Crystal, Theory, Remark, Schottky barrier height for electrons [eV]
Sc(101̄0)/GaS monolayer contact, ML-r2SCAN+rVV10 with HSE06 band edges, this method failed a lab check, 1.69
monolayer ZrS2 on Sb(0001), ML-r2SCAN+rVV10 with HSE06 band edges, this method failed a lab check, 0.25
TiS₂/PtS₂ monolayer contact, ML-r2SCAN+rVV10 with HSE06 band edges, this method failed a lab check, 1.56
monolayer MoSSe (S side down) on Ru(10-11), ML-r2SCAN+rVV10 with HSE06 band edges, this method failed a lab check, 0.74
monolayer PtS2 on Cu(110), ML-r2SCAN+rVV10 with HSE06 band edges, this method failed a lab check, 0.99
NiSi₂(110)/arsenene monolayer contact, ML-r2SCAN+rVV10 with HSE06 band edges, this method failed a lab check, 0.68
TaC(100)/MoSi₂N₄ monolayer contact, ML-r2SCAN+rVV10 with HSE06 band edges, this method failed a lab check, 0.01
Au(100)/PtTe₂ monolayer contact, ML-r2SCAN+rVV10 with HSE06 band edges, this method failed a lab check, 0.79